Estimates for ideal, clean interfaces

Q: What does ML-estimated r2SCAN+rVV10 give for the interface between Cu(001) and Al-terminated Ti<sub>3</sub>AlC<sub>2</sub>(0001) (312 MAX structure) (remark: this method has passed no lab check, and failed one on pairs that react)?
A: The work of separation is 3.37 J/m².

Task: estimate the ML-estimated r2SCAN+rVV10 result for the anti-ThCr2Si2-type Gd<sub>2</sub>BiO<sub>2</sub>(001)/cubic ZrRh<sub>3</sub>(111) interface.
Answer: work of separation 3.13 J/m²

Q: What does ML-estimated r2SCAN+rVV10 give for the cubic GaAs(100)/tetragonal Cu<sub>2</sub>ZnSnSe<sub>4</sub>(001) interface?
A: The work of separation is 2.15 J/m².

Task: estimate the ML-estimated r2SCAN+rVV10 result for Fm-3m Cu(110) on Pm-3m CoGa(110).
Answer: work of separation 3.07 J/m²

Task: estimate the ML-estimated r2SCAN+rVV10 result for P63/mmc V2GaC(0001) on I-4 ZnGa2S4(100) (remark: this method failed a lab check: work of separation).
Answer: work of separation 2.71 J/m²

Q: What does ML-estimated r2SCAN+rVV10 give for the cubic LaNi<sub>2</sub>(100)/monoclinic BaBiO<sub>3</sub>(010) interface (remark: this method failed a lab check: work of separation)?
A: The work of separation is 3.26 J/m².

Task: estimate the ML-estimated r2SCAN+rVV10 result for the orthorhombic TiSi(001)/tetragonal CoPt(100) interface.
Answer: work of separation 3.98 J/m²

Task: estimate the ML-estimated r2SCAN+rVV10 result for the cubic BaSnO<sub>3</sub>(110)/tetragonal InGaAs<sub>2</sub>(100) [zincblende (110)] interface.
Answer: work of separation 1.39 J/m²

Task: estimate the ML-estimated r2SCAN+rVV10 result for the tetragonal CoPt(100)/D03 Fe<sub>3</sub>Si(110) interface.
Answer: work of separation 4.41 J/m²

Task: estimate the ML-estimated r2SCAN+rVV10 result for the body-centered cubic W(100)/hexagonal Re(10-10) interface.
Answer: work of separation 5.79 J/m²

Q: What does ML-estimated r2SCAN+rVV10 give for the orthorhombic SrCaGe(100)/orthorhombic Si<sub>2</sub>N<sub>2</sub>O(010) interface?
A: The work of separation is 2.49 J/m².

Task: estimate the ML-estimated r2SCAN+rVV10 result for the interface between Sc(0001) and LiCl(001) (rock salt structure) (remark: this method failed a lab check: a work of adhesion's change between two substrates).
Answer: work of separation 0.58 J/m²

Q: What does ML-estimated r2SCAN+rVV10 give for the tetragonal SnO(001)/rhombohedral RbTmS<sub>2</sub>(10-11) interface?
A: The work of separation is 0.3 J/m².

Q: What does ML-estimated r2SCAN+rVV10 give for the NaCl-type LiI(110)/orthorhombic CsCuO(100) interface?
A: The work of separation is 0.51 J/m².

Task: estimate the ML-estimated r2SCAN+rVV10 result for the face-centered cubic Al(110)/half-Heusler TaRuSb(100) interface (remark: this method failed a lab check: work of separation).
Answer: work of separation 2.51 J/m²

Q: What does ML-estimated r2SCAN+rVV10 give for Fm-3m Ca(110) on Cmcm Hf3AlN(001)?
A: The work of separation is 1.77 J/m².

Task: estimate the ML-estimated r2SCAN+rVV10 result for the cubic Na<sub>2</sub>Se(110)/cubic CsPbF<sub>3</sub>(110) interface.
Answer: work of separation 0.59 J/m²

Q: What does ML-estimated r2SCAN+rVV10 give for the bcc Cs(100)/tetragonal AlInAs<sub>2</sub>(112) [zincblende (110)] interface (remark: this method failed a lab check: work of separation)?
A: The work of separation is 0.85 J/m².

Task: estimate the ML-estimated r2SCAN+rVV10 result for the hexagonal MoSe<sub>2</sub>(0001)/double perovskite Ca<sub>3</sub>WO<sub>6</sub>(10-1) interface.
Answer: work of separation 0.39 J/m²

Q: What does ML-estimated r2SCAN+rVV10 give for the β-Mn-type Mo<sub>3</sub>Al<sub>2</sub>C(110)/trigonal Nd<sub>2</sub>O<sub>2</sub>Se(0001) interface (remark: this method failed a lab check: work of separation)?
A: The work of separation is 1.57 J/m².

Task: estimate the ML-estimated r2SCAN+rVV10 result for Pbcn BiVO4(010) on R-3 ZnPdF6(01-12).
Answer: work of separation 0.71 J/m²

Task: estimate the ML-estimated r2SCAN+rVV10 result for the cubic Si(111)/cubic PbSe(111) interface.
Answer: work of separation 0.89 J/m²

Task: estimate the ML-estimated r2SCAN+rVV10 result for the cubic InP(110)/orthorhombic LaInO<sub>3</sub>(110) interface.
Answer: work of separation 1.13 J/m²

Task: estimate the ML-estimated r2SCAN+rVV10 result for the cubic MnS(100)/cubic pyrochlore Ca<sub>2</sub>Ta<sub>2</sub>O<sub>7</sub>(100) interface.
Answer: work of separation 0.87 J/m²

Q: What does ML-estimated r2SCAN+rVV10 give for the tetragonal Zr<sub>2</sub>Ni(211)/cubic HfRu(110) interface?
A: The work of separation is 4.15 J/m².

Q: What does ML-estimated r2SCAN+rVV10 give for the fcc Cu(111)/tetragonal CuAlSe<sub>2</sub>(101) interface (remark: this method failed a lab check: work of separation)?
A: The work of separation is 1.32 J/m².

Task: estimate the ML-estimated r2SCAN+rVV10 result for the tetragonal TaMoN(001)/cubic Si(100) interface (remark: this method failed a lab check: work of separation).
Answer: work of separation 1.64 J/m²

Q: What does ML-estimated r2SCAN+rVV10 give for the interface between Zr(0001) and Mg-terminated KMgF<sub>3</sub>(001) (cubic perovskite structure) (remark: this method failed a lab check: a work of adhesion's change between two substrates)?
A: The work of separation is 0.89 J/m².

Q: What does ML-estimated r2SCAN+rVV10 give for Pm-3n Nb3Au(110) on Pm-3m ScAl3(110)?
A: The work of separation is 3.6 J/m².

Q: What does ML-estimated r2SCAN+rVV10 give for the tetragonal Zr<sub>9</sub>S<sub>2</sub>(101)/cubic CoGa(110) interface?
A: The work of separation is 3.36 J/m².

Q: What does ML-estimated r2SCAN+rVV10 give for the interface between Al(111) and Ti<sub>2</sub>N(110) (anti-rutile structure) (remark: this method has passed no lab check, and failed one on pairs that react)?
A: The work of separation is 3.05 J/m².

Task: estimate the ML-estimated r2SCAN+rVV10 result for the C49 ZrSi<sub>2</sub>(010)/chalcopyrite CaGeN<sub>2</sub>(100) interface (remark: this method failed a lab check: work of separation).
Answer: work of separation 2.92 J/m²